crystal  space group  system  functional  remark  transition level above valence band (0/-1) [eV]
TiZnSb2  No. 122  antisite zinc on the titanium sublattice  ML-r2SCAN+rVV10 with HSE06 band edges  further charges may be stable  0.20